Estimates, from a fitted model

For each compound: ML-estimated elastic stiffness constant C11 [GPa]; ML-estimated isotropic shear modulus [gigapascals]; ML-estimated thermal conductivity [W/(cm K)]; ML-estimated highest zone-centre phonon frequency [cm⁻¹]
Au<sub>3</sub>Zr | 229, 51, 0.34, 175
rhombohedral Tl<sub>2.8</sub>Bi<sub>0.2</sub>SbS<sub>3</sub> (R3m, rhombohedral) | 37.3, 8, 0.0037, 319
O8TiW2 | 151, 33, 0.037, 1040
GaVO4 (P3121) | 63, 25, 0.037, 984
cubic AgCl<sub>6</sub>Rb<sub>2</sub>Sb (Fm-3m, cubic) | 41.4, 9, 0.0047, 283
Ti0.84V0.16 | 154, 41, 0.14, 279
CeHoPt<sub>3</sub>Si<sub>2</sub> | 204, 52, 0.08, 352
PrCu4Cl8 | 38.7, 10, 0.0046, 298
F<sub>7</sub>HfMgTl | 100, 28, 0.012, 617
Cr<sub>2</sub>IrO<sub>8</sub> | 106, 22, 0.043, 964
KNaTeO4 | 84, 24, 0.022, 789
MgO2 | 283, 90, 0.14, 889
EuSn0.56Nb0.44O3 | 228, 63, 0.021, 713
CaGdOP | 151, 51, 0.031, 449
NiPd<sub>2</sub> | 240, 59, 0.9, 251
Ho<sub>2</sub>S<sub>7</sub>Te<sub>2</sub> | 83, 21, 0.017, 388
ScCO3 | 253, 53, 0.09, 1481
V22Ir3 | 306, 77, 0.21, 321
Al3Mo5 | 381, 110, 0.19, 417
Ni0.9Ti1.1 | 225, 60, 0.069, 337
BrLiO<sub>3</sub> | 67, 19, 0.014, 823
Tb<sub>1.9</sub>Nd<sub>0.1</sub>Ti<sub>2</sub>O<sub>7</sub> | 337, 100, 0.019, 775
GdY<sub>2</sub> | 71, 24, 0.08, 139
Mn0.98Mg0.01Ca0.0097Sr0.0003CO3 | 223, 48, 0.039, 1434
Al<sub>0.8</sub>Co<sub>6.32</sub>W<sub>0.22</sub>Mo<sub>0.66</sub> | 273, 90, 0.17, 316
Zr2Cd3Cl14 | 30.4, 9, 0.009, 336
MoN0.833O0.147 | 503, 150, 0.15, 679
Br<sub>6</sub>CsNiP | 27.1, 5.9, 0.0076, 372
Cl<sub>3</sub>MnTl | 47.7, 14, 0.0077, 237
Cs2NaBiBr6 | 30.5, 9, 0.0031, 179
Ge<sub>0.95</sub>O | 91, 33, 0.063, 585
La<sub>2</sub>Na<sub>2</sub>O<sub>10</sub>SeSn<sub>2</sub> | 159, 46, 0.017, 764